Surrogate-model predictions for known or invented materials (not first-principles results):

Compound & Space group & Theory & Electron band mass [m₀] \\
\hline
NaCuZn2F7 & C2/c & ML-r2SCAN+U & 20 \\
NiPoF6 & R-3 & ML-r2SCAN+U & 2.4 \\
cesium francium sodium phosphide (CsFrNaP) & P-3m1 & ML-r2SCAN+rVV10 & 0.21 \\
Sr3SF8 & P-1 & ML-r2SCAN+U & 5 \\
ErPuO8Te2 & Pc & ML-r2SCAN+rVV10 & 14 \\
AlRb2BO4 & F-43m & ML-r2SCAN & 0.4 \\
Au8Ru4S5O15 & Imma & ML-r2SCAN+rVV10 & 1.2 \\
Sr8As6O19 & C2 & ML-r2SCAN+U & 2.2 \\